Ca3Ga6Cu2NiPd2Au2 in Pmm2 | ML-r²SCAN | absorptive part of the interband relative permittivity at 0.75 eV 59
hexagonal Hf₆NiSc₂ in P-62m | ML-r²SCAN | absorptive part of the interband relative permittivity at 0.75 eV 39.4
orthorhombic GeRhSrZn in Cmcm | ML-r²SCAN | absorptive part of the interband relative permittivity at 0.75 eV 31.8
tetragonal Al₃Mn₄Ti₅V₉ in P4/mmm | ML-r²SCAN | absorptive part of the interband relative permittivity at 0.75 eV 42.5
tetragonal AlNbPd in I4mm | ML-r²SCAN | absorptive part of the interband relative permittivity at 0.75 eV 31.4
hexagonal LaP₄Rh₄Zr₃ in P6/mmm | ML-r²SCAN | absorptive part of the interband relative permittivity at 0.75 eV 30.0
Sb10Se3 in R-3m | ML-r2SCAN+rVV10 | absorptive part of the interband relative permittivity at 0.75 eV 29.5
orthorhombic InNi₂Sc₂ in Cmmm | ML-r²SCAN | absorptive part of the interband relative permittivity at 0.75 eV 39.6
tetragonal Ir₂VZn in P4/mmm | ML-r²SCAN | absorptive part of the interband relative permittivity at 0.75 eV 30.0
monoclinic Al₄Sr₅ in C2/m | ML-r²SCAN | absorptive part of the interband relative permittivity at 0.75 eV 28.1
tetragonal Al₃CoSr in P4/nmm | ML-r²SCAN | absorptive part of the interband relative permittivity at 0.75 eV 18.9
cubic AgCaLaMg in F-43m | ML-r²SCAN | absorptive part of the interband relative permittivity at 0.75 eV 42.3
cubic B₃Mn₆N₁₀ in Im-3 | ML-r²SCAN | absorptive part of the interband relative permittivity at 0.75 eV 18.4
tetragonal Al₅La₆Mn₄N₁₆ in P4/mmm | ML-r²SCAN | absorptive part of the interband relative permittivity at 0.75 eV 4.98
rhombohedral Nb₄Ni₆Ta₃ in R-3m | ML-r²SCAN | absorptive part of the interband relative permittivity at 0.75 eV 86
tetragonal AgCuPd₂ in P4/mmm | ML-r²SCAN | absorptive part of the interband relative permittivity at 0.75 eV 18.6